Surrogate-model predictions

Within surrogate hybrid DFT (HSE06), Br on the O site complexed with Sr on the Hf site in monoclinic hafnium oxide [P2$_{1}$/c, No. 14] is found to have an E$_{b}$ for Fermi level at the host's own trapped hole's level (isolated defects minus complex) of 0.56 eV.
Within ML-hybrid DFT (HSE06), Fe on the Al site complexed with an interstitial H atom in wurtzite aluminum nitride is found to have an E$_{b}$ for E$_{F}$ = E$_{v}$ + E$_{g}$/2 (isolated defects minus complex) of 1.08 eV.
Within ML-hybrid DFT (HSE06), N on the C site complexed with an interstitial Be atom in 4H-silicon carbide is found to have an E$_{b}$ for (N$_{C}$-Be$_{i}$)$^{+}$ formed from N$_{C}^{+}$ + Be$_{i}^{0}$ (isolated defects minus complex) of 0.39 eV.
Ga on O's site next to a vacancy of O in monoclinic ZrO2 [P21/c] was studied in ML-estimated hybrid DFT (HSE06), where its E$_{b}$ for (Ga$_{O}$-V$_{O}$)$^{2-}$ formed from Ga$_{O}^{2-}$ + V$_{O}^{0}$ (isolated defects minus complex) equals 1 eV.
W on the Al site complexed with an interstitial C atom in corundum (alumina) was studied in ML-hybrid DFT (HSE06), where its E$_{b}$ for (W$_{Al}$-C$_{i}$)$^{3-}$ formed from W$_{Al}^{-}$ + C$_{i}^{2-}$ (isolated defects minus complex) equals 1.25 eV.
Within ML-estimated hybrid DFT (HSE06), Sc on the Zr site complexed with Ti on the Hf site in HZO [Pc, No. 7] (alloy with ordered site occupancy) is found to have an E$_{b}$ for (Sc$_{Zr}$-Ti$_{Hf}$)$^{3-}$ formed from Sc$_{Zr}^{-}$ + Ti$_{Hf}^{2-}$ (isolated defects minus complex) of -0.27 eV.
Within ML-estimated hybrid DFT (HSE06), an interstitial Li atom complexed with interstitial Si in diamond cubic silicon is found to have an E$_{b}$ for neutral defects (isolated defects minus complex) of 1.2 eV.
Within estimated hybrid DFT (HSE06), Cd on the In site complexed with an interstitial H atom in bixbyite indium oxide [Ia-3, No. 206] is found to have an E$_{b}$ for neutral defects (isolated defects minus complex) of 2.61 eV.
Mn on the B site complexed with Zr on the B site in boron nitride [F-43m, No. 216] was studied in ML-estimated hybrid DFT (HSE06), where its E$_{b}$ for n-type limit, E$_{F}$ = E$_{c}$ (isolated defects minus complex) equals 0.92 eV.
C on the O site complexed with a vacancy on the O sublattice in rutile tin dioxide [P4$_{2}$/mnm, No. 136] was studied in ML-estimated hybrid DFT (HSE06), where its E$_{b}$ for (C$_{O}$-V$_{O}$)$^{0}$ formed from C$_{O}^{-}$ + V$_{O}^{+}$ (isolated defects minus complex) equals 1.47 eV.
Within ML-predicted hybrid DFT (HSE06), Al on the Ge site complexed with C on the Ge site in argutite (germanium dioxide) is found to have an E$_{b}$ for (Al$_{Ge}$-C$_{Ge}$)$^{0}$ formed from Al$_{Ge}^{0}$ + C$_{Ge}^{0}$ (isolated defects minus complex) of 0.77 eV.
O on the S site complexed with Y on the Mo site in 2H-molybdenum disulfide [P6$_{3}$/mmc, No. 194] was studied in ML-hybrid DFT (HSE06), where its E$_{b}$ for neutral defects (isolated defects minus complex) equals 0.82 eV.
Within ML-hybrid DFT (HSE06), Be on Mg's site next to F on O's site in MgO [Fm-3m] is found to have an E$_{b}$ for neutral defects (isolated defects minus complex) of 1.33 eV.
A substitutional As impurity complexed with an interstitial Li atom in diamond-cubic germanium [Fd-3m, No. 227] was studied in ML-predicted hybrid DFT (HSE06), where its E$_{b}$ for n-type limit, E$_{F}$ = E$_{c}$ (isolated defects minus complex) equals 0.05 eV.